Neural-network predictions for possibly hypothetical materials (not calculations):

ML-r2SCAN predicts that Sr₂MgPd₄Ga₃ (P4̄m2) has an absorption of a small sphere in water (400 to 700 nm) of 33.5 μm²/μm³.

ML-r2SCAN+rVV10 gives R-3m CuRhO2(01-12) on Fm-3m BaSe(100) an interface dipole of 1.49 eV.

ML-r2SCAN+rVV10 with HSE06 band edges gives the Sr₂TiO₄(110)/SiO₂(001) [P4₁2₁2] interface a conduction offset (film less substrate) of -2.45 eV.

ML-r2SCAN gives HgMnIO₆ (C2) a magnetisation of 0.068 T.

ML-r2SCAN predicts that Pt2NiCo4Ga3 (P-4m2) has a spin polarisation of current of 75 %.

ML-r2SCAN predicts that DyTb₂O₄Cl (P2) has a vibrational free energy (100 K) of 49.0 meV/atom.

ML-r2SCAN+rVV10 predicts that InGaP₂(100) [zincblende (110)] covered by SrY₂O₄(001) has a shortest distance across of 1.95 Å.

ML-r2SCAN predicts that Sc5InGa3 (P63/mcm) has a permittivity at 633 nm (ε1) of -2.6.